Machine-learning estimates, not calculations

When P-3m1 PtTe2(0001) on Pm-3m LaZn(110) is calculated with ML-r²SCAN+rVV10, the interface separation energy is 1.49 J/m2.

When the HoTl(100)/LaN(100) interface is calculated with ML-r²SCAN+rVV10 (remark: this method failed a lab check: work of separation), the interface separation energy is 2.25 J/m2.

When the FeCo(110)/CuGaSe2(110) interface is calculated with ML-r²SCAN+rVV10 (remark: this method failed a lab check: work of separation), the interface separation energy is 1.89 J/m2.

When the ThTe(110)/PdCu3(110) interface is calculated with ML-r²SCAN+rVV10, the interface separation energy is 3.04 J/m2.

When the LaRhO3(100)/CeO2(110) interface is calculated with ML-r²SCAN+rVV10, the interface separation energy is 1.99 J/m2.

When P21/m Pt6Si5(001) on Fm-3m Ag(110) is calculated with ML-r²SCAN+rVV10, the interface separation energy is 2.26 J/m2.

When the SrTiO3(100)/SmSF(001) interface is calculated with ML-r²SCAN+rVV10, the interface separation energy is 1.02 J/m2.

We ran ML-r²SCAN+rVV10 on the YOF(0001)/Si(100) interface and found that its interface separation energy is 0.68 J/m2.